Learned estimates of DFT results for real and hypothetical materials

When lead selenite [R3m] is calculated with ML-HSE06, on the structure from r2SCAN+rVV10, the ε∞ (HSE06) is 4.25.